Machine-learning estimates, not calculations

W (110) (Pm3̄n)/Tl₂PtCl₆ (110) (Fm3̄m) interface / estimated r2SCAN+rVV10 (remark: this method failed a lab check: work of separation) / work of separation: 1.97 J/m^2
Fm-3m Al(111) on Pm-3m ScPt3(110) / estimated r2SCAN+rVV10 / work of separation: 4.57 J/m^2
R-3m Ti8C5(01-12) on I-42d CdSnAs2(100) / estimated r2SCAN+rVV10 (remark: this method failed a lab check: work of separation) / work of separation: 1.8 J/m^2
Ba₂ZrS₄ (001) (I4/mmm)/Bi₁₂SiO₂₀ (100) (I23) interface / estimated r2SCAN+rVV10 / work of separation: 0.73 J/m^2